ML-r²SCAN with HSE06 band edges predicts that W vacancy in WAs2Te2 in R3m (in the growth that favours it most) (remark: further charges may be stable) has a formation energy for E$_{F}$ in the middle of the band gap of 2.3 eV.
ML-r²SCAN+rVV10 with HSE06 band edges gives an I vacancy in CsCdI$_{3}$ in P1 (Δμ at the growth limit of lowest defect ΔH$_{f}$) (remark: further charges may be stable) a formation energy for E$_{F}$ in the middle of the band gap of 0.9 eV.
ML-r²SCAN with HSE06 band edges gives a native O interstitial in EuI$_{3}$O$_{9}$ in P2$_{1}$/c (Δμ at the growth limit of lowest defect ΔH$_{f}$) (remark: further charges may be stable) a formation energy for E$_{F}$ in the middle of the band gap of 1.8 eV.
an ML model of the study of a defect (r²SCAN, against HSE06's band edges, with one trapped carrier's self-interaction removed) predicts that an Al substitutional on Zn in ZnSe in P6$_{3}$mc (remark: further charges may be stable) has a formation energy of the defect with the Fermi level at mid-gap, under growth conditions that favour it of -0.3 eV.